Estimated by a model fitted to DFT

- low quartz (SiO2), missing Si atom beside substitutional Mg on the Si sublattice: ML-HSE06 binding energy (positive if they attract) (Mg_Si(0) + v_Si(0) → Mg_Si–v_Si(0)) 3.58 eV
- Hf0.5Zr0.5O2 in hafnia's polar orthorhombic form, with Hf and Zr in alternate (001) planes, Sr at a site normally held by Hf next to W at a site normally held by Hf: estimated HSE06 fixed-charge binding energy for Sr_Hf(-2) + W_Hf(+1) → Sr_Hf–W_Hf(-1) 0.55 eV
- wurtzite GaN, As on the Ga site next to interstitial Fe: ML-predicted HSE06 (remark: shallow levels aren't counted) +4/+3 charge-state transition energy above the VBM 0.07 eV
- α-Al2O3, one O atom in an interstitial position paired with a single W atom replacing Al at nearest-neighbour distance: ML-estimated HSE06 (remark: shallow levels aren't counted) -3/-4 charge-state transition energy above the VBM 7.88 eV
- monoclinic HfO2 in P21/c, Cu-on-Hf substitution next to F at a site normally held by O: ML-predicted HSE06 defect-pair binding energy for Cu_Hf(-2) + F_O(+1) → Cu_Hf–F_O(-1) 1.13 eV
- rutile (TiO2), Be on Ti's site next to interstitial Be: ML-predicted HSE06 binding energy when E_F lies at mid-gap 0.84 eV
- ZnSe in F-43m, interstitially diffusing Co in charge state +2, zinc-blende: surrogate r2SCAN migration enthalpy 0.41 eV
- antiferrodistortive strontium titanium oxide, defect pair of substitutional Mg on the Sr site and the vanadium interstitial: ML-estimated HSE (remark: shallow levels aren't counted) transition level ε(+2/+1) measured down from the CBM 0.64 eV
- β-Ga2O3, B on Ga's site next to a vacancy of O: ML-predicted HSE06 complex binding energy, B_Ga(0) + v_O(0) → B_Ga–v_O(0) 0.08 eV
- BN in F-43m, mobile interstitial Nb carrying total charge +2, zinc-blende: estimated r2SCAN activation energy for migration 2.13 eV
- zinc-blende SiGe, 1NN complex of substitutional Mg on the Ge site with the Cu interstitial, an ordered alloy: surrogate HSE06 complex binding energy, Mg_Ge(-2) + Cu_i(+1) → Mg_Ge–Cu_i(-1) 1.08 eV
- Si3N4, Hf atom at an interstitial site in the +4 charge state, β-phase: ML-estimated r2SCAN rate-limiting migration barrier 0.85 eV
- silicon, Au_Si-Sc_Si complex: surrogate HSE06 complex binding energy, Au_Si(0) + Sc_Si(0) → Au_Si–Sc_Si(0) 1.75 eV
- cubic CdTe, In_Cd-Mn_i pair: ML-estimated HSE06 complex binding energy with E_F at the valence band's top -0.6 eV
- zinc-blende InP, Te replacing a P atom beside Ca on the In site: ML-HSE06 charge-conserving binding energy for Ca_In(-1) + Te_P(+1) → Ca_In–Te_P(0) 0.44 eV
- bulk 2H-WS2, Ca_W-Re_W pair: ML-HSE06 neutral complex dissociation energy 1.62 eV
- 4H-SiC, vacancy-assisted Ni on Si sites (with V_Si) with charge 0: surrogate HSE06 hopping barrier for long-range diffusion 4.7 eV
- C in Fd-3m, vacancy on the C sublattice as a nearest neighbour of one In atom in place of a host C atom: ML-estimated HSE06 complex binding energy for total charge -2 8.04 eV
- wurtzite ZnO, one Nb atom in place of a host Zn atom directly beside a single Li interstitial: surrogate HSE06 binding energy at E_F = the valence band's top -1.32 eV
- ZnS in F-43m, vacancy-mediated Te_S (V_S partner) [0], zinc-blende: surrogate r2SCAN rate-limiting migration barrier 2.6 eV
- HfSiO4 in I41/amd, Ag at a Si site next to substitutional Be on the Si sublattice: estimated HSE06 fixed-charge binding energy (q = +1) 1.43 eV
- 2H-MoS2 in P63/mmc, one K atom in place of a host Mo atom directly beside a single Br atom replacing S: ML-predicted HSE06 energy lowering upon pairing, Br_S(+1) + K_Mo(-2) → Br_S–K_Mo(-1) 1.22 eV
- bixbyite In2O3, Ti at a site normally held by In in the first coordination shell of the W_In substitutional defect: estimated HSE06 binding energy with pair and constituents neutral -0.51 eV
- GeO2 in P42/mnm, S migration by the vacancy mechanism, rutile, on O's site, paired with a vacancy of O, charge +2: ML-estimated r2SCAN migration barrier 2.46 eV